Machine-learning estimates for known or invented materials (not calculations):

ML-DFT (r2SCAN) predicts that HfCr2Al4 (I4/mmm) has a maximum integrated spin magnetization within an atomic sphere of 2.70 μB.